Surrogate-model predictions

Ti2GaN(0001)/KLaO2(10-14) interface / ML-predicted r²SCAN+rVV10 (remark: this method failed a lab check: work of separation) / ideal work of separation (W_sep) 0.93 J/m^2
MoSi2(110)/Bi2In4S9(001) interface / ML-predicted r²SCAN+rVV10 (remark: this method failed a lab check: work of separation) / ideal work of separation (W_sep) 1.36 J/m^2
TbMg(111)/CaMg2Sb2(0001) interface / ML-predicted r²SCAN+rVV10 (remark: this method failed a lab check: work of separation) / ideal work of separation (W_sep) 1.38 J/m^2
rhombohedral InSe(0001)/Rb2SnCl6(110) interface / ML-predicted r²SCAN+rVV10 / ideal work of separation (W_sep) 0.16 J/m^2
Si2N2O(110)/MgCN2(01-12) interface / ML-predicted r²SCAN+rVV10 / ideal work of separation (W_sep) 1.32 J/m^2
ThGe(100)/HoMg(100) interface / ML-predicted r²SCAN+rVV10 / ideal work of separation (W_sep) 2.07 J/m^2
RbIO3(11-20)/CdTe(110) interface / ML-predicted r²SCAN+rVV10 / ideal work of separation (W_sep) 0.5 J/m^2
Fm-3m LaN(100) on Pna21 CdP2(100) / ML-predicted r²SCAN+rVV10 / ideal work of separation (W_sep) 1 J/m^2
Ca(111) on Mo2N(101) (anti-anatase structure) / ML-predicted r²SCAN+rVV10 (remark: this method has passed no lab check, and failed one on pairs that react) / separation work 2.83 J/m^2
Cu3TaS4(100)/LiCoO2(10-14) interface / ML-predicted r²SCAN+rVV10 / ideal work of separation (W_sep) 0.86 J/m^2
Pm-3m TmMg(110) on Fm-3m TaN(100) / ML-predicted r²SCAN+rVV10 / ideal work of separation (W_sep) 2.73 J/m^2
CrO2(101)/CoSn2(100) interface / ML-predicted r²SCAN+rVV10 / ideal work of separation (W_sep) 1.53 J/m^2
Yb(110)/ScGe(111) interface / ML-predicted r²SCAN+rVV10 / ideal work of separation (W_sep) 1.52 J/m^2
Pd2Ge(10-10)/Y2C3(110) interface / ML-predicted r²SCAN+rVV10 / ideal work of separation (W_sep) 2.87 J/m^2
Dy(0001)/WSe2(0001) interface / ML-predicted r²SCAN+rVV10 (remark: this method failed a lab check: work of separation) / ideal work of separation (W_sep) 1.23 J/m^2
Fd-3m ScNi2(100) on I4/mcm W5Si3(100) / ML-predicted r²SCAN+rVV10 / ideal work of separation (W_sep) 4.15 J/m^2
Dy2O3(110)/GdGaO3(100) interface / ML-predicted r²SCAN+rVV10 / ideal work of separation (W_sep) 1.97 J/m^2
P4/mbm Nb3B2(100) on Fm-3m NaBr(110) / ML-predicted r²SCAN+rVV10 (remark: this method failed a lab check: work of separation) / ideal work of separation (W_sep) 0.97 J/m^2
Ta5B6(010)/Al(100) interface / ML-predicted r²SCAN+rVV10 / ideal work of separation (W_sep) 3.64 J/m^2
Nb4N5(001)/TiN(100) interface / ML-predicted r²SCAN+rVV10 / ideal work of separation (W_sep) 2.05 J/m^2
Zr(0001)/RbSmS2(0001) interface / ML-predicted r²SCAN+rVV10 (remark: this method failed a lab check: work of separation) / ideal work of separation (W_sep) 0.31 J/m^2
ZrIr3(111)/Al5C3N(0001) interface / ML-predicted r²SCAN+rVV10 (remark: this method failed a lab check: work of separation) / ideal work of separation (W_sep) 2.39 J/m^2
RbHoO2(10-14)/Nd2O2S(0001) interface / ML-predicted r²SCAN+rVV10 / ideal work of separation (W_sep) 1.04 J/m^2
Tb2O2Te(103)/InP(110) interface / ML-predicted r²SCAN+rVV10 / ideal work of separation (W_sep) 0.69 J/m^2
TlF3(010)/BaAgP(10-10) interface / ML-predicted r²SCAN+rVV10 / ideal work of separation (W_sep) 2.02 J/m^2
Sn(101)/ZrTe(10-10) interface / ML-predicted r²SCAN+rVV10 / ideal work of separation (W_sep) 0.54 J/m^2
Cmcm CaAg(010) on Fm-3m PbTe(100) / ML-predicted r²SCAN+rVV10 (remark: this method failed a lab check: work of separation) / ideal work of separation (W_sep) 1 J/m^2
Mo3Te4(01-12)/Ta5Ge3(110) interface / ML-predicted r²SCAN+rVV10 / ideal work of separation (W_sep) 1.77 J/m^2
Ca(111)/CuS(0001) interface / ML-predicted r²SCAN+rVV10 / ideal work of separation (W_sep) 4.5 J/m^2
Au(111) on top of CrB-structured VB(111) / ML-predicted r²SCAN+rVV10 (remark: this method has passed no lab check, and failed one on pairs that react) / separation work 3.01 J/m^2
Cmcm Hf3AlN(010) on Pnma SrZnO2(001) / ML-predicted r²SCAN+rVV10 (remark: this method failed a lab check: work of separation) / ideal work of separation (W_sep) 3.27 J/m^2
P6/mmm YCo5(11-21) on I-42m Cu2CdSnTe4(001) / ML-predicted r²SCAN+rVV10 (remark: this method failed a lab check: work of separation) / ideal work of separation (W_sep) 2.18 J/m^2